Surrogate-model predictions

Q: What does ML-r²SCAN+rVV10 give for Pm-3n Nb3Ge(100) on R-3m AgScO2(01-12) (remark: this method failed a lab check: work of separation)?
A: The work of separation is 2.4 J/m².